1. Ca₅Pd₂Sn (I4/mcm, no. 140): ML-DFT (r2SCAN) permittivity at 633 nm (ε1) -3.1
2. RuCo₅Ga₄ (P4/mmm, no. 123): ML-DFT (r2SCAN) permittivity at 633 nm (ε1) -0.4
3. Cr₁₂CdGe₂N₆Cl₃ (P6₃/mmc, no. 194): ML-DFT (r2SCAN) permittivity at 633 nm (ε1) 3.7
4. Ca₂Zr₃BiB₁₂C (P1, no. 1): ML-DFT (r2SCAN) permittivity at 633 nm (ε1) 5.9
5. Y₃Pd₂Ag (Cmmm, no. 65): ML-DFT (r2SCAN) permittivity at 633 nm (ε1) -4.5
6. Ni₂SnBi₆Sb₇ (Pmm2, no. 25): ML-r2SCAN+rVV10 permittivity at 633 nm (ε1) -15.8
7. BaSr₂As₆ (Cmmm, no. 65): ML-r2SCAN+rVV10 permittivity at 633 nm (ε1) 0.6
8. TbCo₂Ni₂B (Cmm2, no. 35): ML-DFT (r2SCAN) permittivity at 633 nm (ε1) -4.3
9. YAlCu₂Si₄ (I-42m, no. 121): ML-DFT (r2SCAN) permittivity at 633 nm (ε1) 3.3
10. DyLa2Zn2 (Cmcm): ML-DFT (r2SCAN) permittivity at 633 nm (ε1) -4.9
11. Au₂FeP₂ (R3m, no. 160): ML-DFT (r2SCAN) permittivity at 633 nm (ε1) 5.1
12. Ra₂AgSe (Cmcm, no. 63): ML-r2SCAN+rVV10 permittivity at 633 nm (ε1) 2.2